{"formula": "hexagonal COTi2", "sg": "P63/mmc, no. 194", "case": "(10-10) surface", "xc": "ML-DFT-r2SCAN", "surface energy [J/m²]": 1.99}